Estimates, from a fitted model

# ML-estimated bulk modulus [GPa]; ML-estimated point of fusion [kelvin]
IrPbO2Cl (I4/mmm) 82 1200
Ge3Bi3Br2 29.1 600
CrFO 126 1800
Cr4AlLiO8 196 2300
Sn2Sb2Se3S4 30.6 850
Fe3Ta13S26 84 1600
Fe3Ta2O8 161 1800
Ti6O5 198 2300
HfSrSe4 42.8 1400
Mg2SiS4 (Imma) 65 1400
Be0.96Mn0.04Se 85 2000
Se2F5 13.5 350
SiTiKN 72 1500
B0.8Co6.32Rh0.264Ir0.616 210 1500
ReSrH9 26.5 670
V5H3O14 (P31m) 48.6 770
ErTi 62 1600
Ge5SeS4 38.0 870
MgTi6GeC4 158 2400
Al0.05Mn0.95 130 1500
LaO6 34.9 730
Y2Rb6XeF14 29.8 1100
Zr2Tb2O7 170 2500
SmH3 (samarium trihydride) 78 1300
Li2OsO3 108 1400
NdFeAsO0.8F0.2 97 1800
Ni2CeS2 103 1500
Ti0.6Ta2.4Fe1.1C1.8 255 2400
MnSrH9 (P6_3/mmc) 32.2 700
Ni2Nb 202 1700
Ti3PtAs7 132 1400
Tc2S2O13 22.9 590